Values estimated by a neural network for materials that may not exist (not calculations):

ML-r2SCAN+rVV10 with HSE06 band edges predicts that a Fe (110) coating on ZrSiO₄ (100) (zircon type) has an electron barrier of 1.98 eV. ML-HSE06 + spin-orbit coupling predicts that the Al₀.₂₅Ga₀.₇₅As₀.₁₂₅Sb₀.₈₇₅/InₓAl₁₋ₓAs (x = 0.6875) heterojunction on a (001) GaSb substrate (remark: this method failed a lab check) has an electron barrier from the first layer into the second of -0.58 eV.